Neural-network predictions for possibly hypothetical materials (not calculations)

Compound, Symmetry, Method, E_f [eV per atom]
Sr2Ir5Ge3, Ibam, ML-r²SCAN, -0.54